{"formula": "CdZnGa3As3S2", "sg": "Cmc21", "xc": "ML-r²SCAN", "high-frequency dielectric constant ε_∞ (r2SCAN)": 8.8}
{"formula": "Mg5In2Al intermetallic", "sg": "I4/mmm", "xc": "ML-r²SCAN", "plasma frequency ω_p [eV]": 7.79}
{"formula": "yttrium molybdenum oxide (Y2MoO6)", "sg": "C2/c", "xc": "ML-r²SCAN+U", "B_0 [GPa]": 123}
{"formula": "Zn2Ge2As3P", "sg": "C2", "case": "Sb substituting for Ge, under the most favorable growth conditions for the defect", "xc": "ML-r²SCAN with HSE06 band edges", "remark": "further charges may be stable", "formation energy with the Fermi level at midgap [eV]": 1.03}
{"formula": "Ag2ScAlO4", "sg": "P-3m1", "xc": "ML-r²SCAN", "B_0 [GPa]": 151}
{"formula": "Bi3Sc3Mo2Se13", "sg": "P312", "case": "(0001) surface", "xc": "ML-r²SCAN+rVV10", "E_vac − E_VBM [eV]": 5.95}
{"formula": "Ca3AsSb", "sg": "P21/c", "xc": "ML-r²SCAN and r²SCAN+rVV10", "static relative permittivity": 17.5}
{"formula": "cobalt germanide (Co3Ge2)", "sg": "P-3m1", "case": "(10-12) surface plane", "xc": "ML-RPBE", "C adsorption energy (RPBE) [eV]": 1.92}
{"formula": "Si0.69Mg0.27Ca0.04O1.69 glass", "xc": "ML-r²SCAN+rVV10", "remark": "a learned potential made the glass", "ΔE_f [eV per atom]": -2.99}
{"formula": "amorphous W83Y17 oxide", "xc": "ML-r²SCAN+rVV10", "remark": "a learned potential made the glass", "ΔE_f [eV per atom]": -2.47}
{"formula": "SmAgBi2 intermetallic", "sg": "P4/nmm", "xc": "ML-r²SCANh", "remark": "4f levels left out", "estimated band gap E_g [eV]": 0.00}
{"formula": "V2Mo6Al intermetallic", "sg": "C2/m", "case": "pair of Al_Mo and Mo_Al antisite defects, charge: 0", "xc": "ML-r²SCAN", "defect formation energy E_form of a closely spaced antisite pair [eV]": 0.45}
{"formula": "InAs/Cd0.375Mg0.625S0.125Se0.875 interface, coherently strained to (001)-oriented Al0.5Ga0.5Sb", "xc": "ML-HSE06 + spin-orbit coupling", "remark": "this method failed a lab check", "conduction-band edge of Cd0.375Mg0.625S0.125Se0.875 above that of InAs [eV]": 0.93}
{"formula": "Ba3Sc2P4", "sg": "C2/c", "xc": "ML-HSE06", "estimated band gap E_g [eV]": 1.87}
{"formula": "Pnma MoO3(100) on P63/mmc WSe2(0001)", "xc": "ML-r²SCAN+rVV10 with HSE06 band edges", "valence-band edge of MoO3 above that of WSe2 [eV]": -2.83}
{"formula": "BeTeO4", "sg": "I-4", "case": "Be self-interstitial", "xc": "ML-r²SCAN with HSE06 band edges", "remark": "further charges may be stable", "charge-state transition level (+1/0) referenced to the VBM [eV]": 3.42}
{"formula": "strontium copper antimonide (SrCu2Sb2)", "sg": "I4/mmm", "case": "(103) surface plane", "xc": "ML-r²SCAN", "work function [eV]": 3.89}
{"formula": "lithium tungsten oxide (Li4WO5)", "sg": "P-1", "case": "Ta substituting for W", "xc": "ML-HSE06", "remark": "further charges may be stable", "charge-state transition level (0/-1) referenced to the VBM [eV]": 1.07}
{"formula": "Sn(IO3)4", "sg": "P-1", "case": "interstitial Sr", "xc": "ML-r²SCAN+rVV10 with HSE06 band edges", "remark": "further charges may be stable", "charge-state transition level (+1/0) referenced to the VBM [eV]": 2.69}
{"formula": "Sc in Al at 500 K", "xc": "ML-r²SCAN", "free energy of solute segregation to grain boundaries [eV]": -0.38}
{"formula": "Ta0.74Hf0.17Ge0.09O2.37 glass", "xc": "ML-r²SCAN+rVV10", "remark": "a learned potential made the glass", "elastic modulus [GPa]": 96}
{"formula": "Sn", "sg": "Fd-3m", "case": "dilute Zr dopant", "xc": "ML-r²SCAN", "heat of solution with respect to the pure elemental solute [eV]": 1.67}
{"formula": "Mg3TeSe2", "sg": "Cc", "case": "F on Se's site", "xc": "ML-HSE06", "remark": "further charges may be stable", "charge-state transition level (+1/0) referenced to the VBM [eV]": 2.57}
{"formula": "lithium tantalum oxide (Li3TaO4)", "sg": "C2/c", "xc": "ML-HSE06", "electronic part of the relative permittivity (ε_el)": 3.41}